The following values are all machine-learning estimates of the named functional's results, rather than calculations or measurements. Some random noise has been added.

If you need the best-site segregation energy (interface minus semiconductor interior) for substitutional As at the junction of TiN and Si(110) (remark: an idealized interface), surrogate r2SCAN gives about -1.3 eV.
Here the energy of segregation (dopant at the optimal interface site minus dopant in the semiconductor) for the Cu_i defect at the amorphous Ba0.8La0.2O1.1/Si(001) interface (remark: an idealized interface; a learned potential made the glass) is given by surrogate r2SCAN as -0.1 eV.
Modelling the LaSn3/Si(110) heterointerface hosting a single S atom replacing Si (remark: an idealized interface) with surrogate r2SCAN, one finds that the segregation energy per dopant atom is -3.3 eV.
With surrogate r2SCAN, the solute segregation energy (energy with the dopant at its preferred interface site less that with it in the semiconductor) for Er on Si(001) with the Au_i defect at the interface (remark: an idealized interface) is -4.3 eV.
The predicted bulk-to-interface transfer energy (dopant energy at the best interface site minus that in the semiconductor) for Mg substituting for Si placed at the ErS (relaxed from COD 1527342)-on-SiGe(110) interface (remark: an idealized interface), using surrogate r2SCAN, is -2.43 eV.
At the surrogate r2SCAN level, the solute segregation energy (energy with the dopant at its preferred interface site less that with it in the semiconductor) for an extra B atom between lattice sites at the junction of Al and Si(111) (remark: an idealized interface) is about -3.28 eV.
Going by surrogate r2SCAN, the minimum segregation energy (interface minus semiconductor interior, at the most favourable site) for Hf at an interstitial site sitting between the Ca film and the SiGe(001) surface (remark: an idealized interface) should be about -1.4 eV.
Property: segregation energy (minimum dopant energy over interface sites minus its energy within the semiconductor); system: Y3Au2 on Si(001) with substitutional Al at the interface (remark: an idealized interface); surrogate r2SCAN value: -1.33 eV.
For interstitial H placed at the NbPtSi-on-Si(001) interface (remark: an idealized interface), the dopant segregation energy (positive if the dopant prefers the semiconductor interior to every interface site) at the surrogate r2SCAN level of theory is -0.7 eV.
The entry for Zn at a site normally held by Si at the interface of Si(111) with an overlayer of TiAl3 (remark: an idealized interface) records the surrogate r2SCAN segregation energy (final minus initial energy as the dopant leaves the semiconductor interior for the best interface site) as about -1.55 eV.
For the segregation energy (dopant energy at the best interface site minus that inside the semiconductor) of the Pd/SiGe(001) heterointerface hosting a single S atom replacing Si (remark: an idealized interface), surrogate r2SCAN yields about -2.40 eV.
The surrogate r2SCAN segregation energy per atom (most stable interface position minus a position inside the semiconductor) for one Pt atom in an interstitial position at the interface between Ti3Cu4 (relaxed from COD 1525233) and Si(110) (remark: an idealized interface) is -2.72 eV.
Our surrogate r2SCAN estimate of the segregation energy for substitutional Bi on the Si site at the plane of contact between LaGe and Si(001) (remark: an idealized interface) is -1.6 eV.
For the segregation energy (final minus initial energy as the dopant leaves the semiconductor interior for the best interface site) for Al at a site normally held by Si at an interface site in the Mo3Ge (A15)/Si(110) stack (remark: an idealized interface), the surrogate r2SCAN value is about -1.5 eV.
As for a substitutional Se atom at the interface of amorphous Y0.8Sr0.2O1.4 on Si(001) (remark: an idealized interface; a learned potential made the glass), the energy of segregation (dopant at the optimal interface site minus dopant in the semiconductor) with surrogate r2SCAN comes out at -1.0 eV.
Surrogate r2SCAN predicts the interfacial dopant segregation energy for the As_Si substitutional defect placed at the amorphous Dy2O3-on-SiGe(001) interface (remark: an idealized interface; a learned potential made the glass) to be -0.4 eV.
Entry for As on a host lattice site located at the SiGe(110)/ScGa boundary (remark: an idealized interface): surrogate r2SCAN interface segregation energy = -1.4 eV.
